Surrogate-model predictions for known or invented materials (not simulated directly)

Q: What does ML-r²SCAN give for the (0 1 0) surface of InRhY$_{4}$ (P$\bar{1}$, triclinic)?
A: The workfunction is 3.1 eV.

Q: What does an ML model of a learned potential give for amorphous Al$_{0.7}$Ga$_{0.22}$Ti$_{0.08}$O$_{1.54}$?
A: The density ρ is 3.3 g/cc.

Q: What does an ML model of a dielectric-dependent hybrid+SOC give for LaSc0.25In0.75O3/SrTiO3 on La0.5Y0.5ScO3(001) (remark: this method failed a lab check)?
A: The conduction band step from LaSc$_{0.25}$In$_{0.75}$O$_{3}$ to SrTiO$_{3}$ is -2.0 eV.

Q: What does ML-r²SCAN give for the W(Ta) alloy at 400 K?
A: The grain boundary segregation free energy is -0.3 eV.